README: all listed values are machine-learned estimates of what the stated method would give and should not be cited as calculations or measurements. Some random noise has been added.

The table lists the surrogate HSE binding energy (positive if they attract) (between neutral defects) for the complex formed by substitutional Na on the Hf site and substitutional Au on the Si site in zircon-type HfSiO₄ as about 1.6 eV.
Surrogate HSE | the Fe$_{Si}$–C$_{i}$ complex in β-trisilicon tetranitride (No. 176) | binding energy E$_{b}$ (neutral defects, energy cost of separating the pair) | about 3.88 eV
In the surrogate HSE description of $\mathrm{Mo_{i}}$-$\mathrm{Fe_{i}}$ in 2H-WSe$_2$ (No. 194), the binding energy (positive if they attract) (between neutral defects) is 1.5 eV.
For the binding energy (positive if they attract) (between neutral defects) of Ag<sub>i</sub>–O<sub>i</sub> in InGaZnO<sub>4</sub> (IGZO) (P2/m, monoclinic, compositionally ordered alloy), surrogate HSE yields 1.1 eV.
When an aluminum–carbon defect pair (Al$_{\mathrm{i}}$–C$_{\mathrm{Si}}$) in tetragonal HfSiO$_4$ (hafnium silicate) (I4$_1$/amd) is treated with surrogate HSE, the binding energy E$_b$ (neutral pair from neutral constituents, energy released on pairing) is 2.71 eV.
Next is a nearest-neighbor Zr$_\text{Sc}$–Fe$_\text{i}$ pair in cubic scandia (Ia$\bar{3}$), where surrogate HSE puts the binding energy (positive = bound) for neutral defects at about 0.0 eV.
The short answer is that the surrogate HSE binding energy of the complex (energy released on pairing) for neutral pair from neutral constituents for the silicon-aluminum pair ($\mathrm{Si_{Ga}}$–$\mathrm{Al_{i}}$) in GaP is about 0.06 eV.
The surrogate HSE value of the binding energy (positive if they attract) (between neutral defects) for the Hf_i–N_O center in zircon-type ZrSiO4 is about 5.7 eV.
Within surrogate HSE, the binding energy (positive if they attract) (between neutral defects) for a vacancy of O next to W on Ge's site in alpha-quartz GeO2 (P3121) comes to 1.77 eV.
The short answer is that the surrogate HSE binding energy (positive if they attract) (between neutral defects) for Li on Ge's site next to interstitial Ag in rutile GeO2 (P42/mnm) is 5.1 eV.
Based on surrogate HSE, the pairing energy for neutral defects (positive if bound) for a Cd atom occupying a Ga lattice site next to interstitial Mo in beta-gallia (C2/m, no. 12) is estimated at 4.5 eV.
Going by surrogate HSE, the complex binding energy for neutral pair from neutral constituents (energy cost of separating the pair) for Bi on Si's site next to interstitial O in 3C-SiC (F-43m) should be 1.5 eV.
Surrogate HSE pair binding energy (neutral pair from neutral constituents, isolated defects minus complex) for the Ag_Cd–Br_Te pair in CdTe: 1.9 eV.
Note that the surrogate HSE pair binding energy for neutral pair from neutral constituents (positive = bound) for a complex of a bromine-for-oxygen substitution and a phosphorus-for-oxygen substitution in corundum (aluminium oxide) is 4.8 eV.
We consider a complex of a Pt-for-Hf substitution and the Co interstitial (Pt_Hf–Co_i) in HZO (Pc, an ordered alloy), for which the surrogate HSE pairing energy (neutral pair from neutral constituents, > 0 is attractive) is 4.9 eV.
Going by surrogate HSE, the binding energy (positive if they attract) (between neutral defects) for the (Mn(i) + P(O)) complex in ferroelectric orthorhombic HfO2 should be 4.0 eV.
We consider N_i-S_i in monoclinic zirconium oxide (P21/c, #14), for which the surrogate HSE binding energy (positive if they attract) (between neutral defects) is 2.42 eV.
For a complex of a lanthanum atom occupying a zirconium lattice site and interstitial cobalt in ordered Hf<sub>0.5</sub>Zr<sub>0.5</sub>O<sub>2</sub> (No. 7, long-range-ordered alloy), the binding energy (positive if they attract) (between neutral defects) expected from surrogate HSE is 4.92 eV.
